Rough figures, taken from calculations and perturbed at random.

The conduction band offset ΔE_c (positive if lower in Si) that approximate r²SCAN assigns to the interface of GaP on Si(001) is 0.4 eV.
The table lists the approximate HSE conduction band offset ΔE_c (positive if lower in GaN) for the junction between the Al₀.₂₅Ga₀.₇₅N layer and the underlying (0001)-oriented GaN as 0.2 eV.
The value we adopt for the approximate HSE conduction band offset ΔE_c (positive if lower in GaN) of the junction between the Al₀.₂₅Ga₀.₇₅N layer and the underlying (0001)-oriented GaN is 0.13 eV.
Question: For the interface of Si0.75Ge0.25 on Si(001) (remark: the alloy is an ordered stand-in), what is the conduction band offset ΔE_c (positive if lower in Si) in approximate HSE? Answer: -0.07 eV.
If you need the conduction band offset ΔE_c (positive if lower in InP) for the junction between the In₀.₅Ga₀.₅As layer and the underlying (001)-oriented InP, approximate r²SCAN gives -0.42 eV.
The approximate r²SCAN functional places the conduction band offset ΔE_c (positive if lower in Ge) for the GaAs/Ge(001) interface at about -0.19 eV.
For the interface of Al0.25Ga0.75As on GaAs(001), the conduction band offset ΔE_c (positive if lower in GaAs) at the approximate HSE level of theory is 0.25 eV.
Approximate r²SCAN predicts the conduction band offset ΔE_c (positive if lower in GaAs) for the interface of In0.25Ga0.75As on GaAs(001) to be about -0.2 eV.
